Estimated by a model fitted to DFT

[ML-estimated r2SCAN+rVV10] I4/mmm ZrAl3(001) on I-42d AgGaS2(101) (remark: this method failed a lab check: work of separation): work of separation (WoS) = 1.7 J m⁻²
[ML-estimated r2SCAN+rVV10] TiAl (110) deposited on MoB₂ (011̄2): work of separation (WoS) = 4.1 J m⁻²
[ML-estimated r2SCAN+rVV10] Ta (100) deposited on Y₂C₃ (100): work of separation (WoS) = 2.9 J m⁻²
[ML-estimated r2SCAN+rVV10] ZrSi₂ (021) deposited on YMg (110): work of separation (WoS) = 3 J m⁻²
[ML-estimated r2SCAN+rVV10] C2/m NbAs2(001) on Cmcm CaAg(001): work of separation (WoS) = 2.4 J m⁻²
[ML-estimated r2SCAN+rVV10] LaRh₂ (110) deposited on Ti₂AlN (0001): work of separation (WoS) = 4.5 J m⁻²
[ML-estimated r2SCAN+rVV10] VTc (100) deposited on V₃Sb (100): work of separation (WoS) = 5.1 J m⁻²
[ML-estimated r2SCAN+rVV10] δ-NbN (100) deposited on NbIr (101): work of separation (WoS) = 3 J m⁻²
[ML-estimated r2SCAN+rVV10] Pm-3m MgAg(110) on Fd-3m LaNi2(111): work of separation (WoS) = 2.1 J m⁻²
[ML-estimated r2SCAN+rVV10] TaB (010) deposited on ZnSnSb₂ (100) (remark: this method failed a lab check: work of separation): work of separation (WoS) = 2.9 J m⁻²
[ML-estimated r2SCAN+rVV10] LaRh (001) deposited on LaOF (001) (remark: this method failed a lab check: work of separation): work of separation (WoS) = 1.2 J m⁻²
[ML-estimated r2SCAN+rVV10] Fe₄N (100) deposited on Ni₂Si (001): work of separation (WoS) = 4.6 J m⁻²
[ML-estimated r2SCAN+rVV10] Pd (100) deposited on Nb₃Si₂ (100): work of separation (WoS) = 4.7 J m⁻²
[ML-estimated r2SCAN+rVV10] SrRuO₃ (010) deposited on ZrH₂ (101): work of separation (WoS) = 3.8 J m⁻²
[ML-estimated r2SCAN+rVV10] SiTe₂ (0001) deposited on SrGa₂Te₄ (010) (remark: this method failed a lab check: work of separation): work of separation (WoS) = 0.4 J m⁻²
[ML-estimated r2SCAN+rVV10] Pm-3n Cr3Si(100) on Fddd BaAu2P4(001) (remark: this method failed a lab check: work of separation): work of separation (WoS) = 3.3 J m⁻²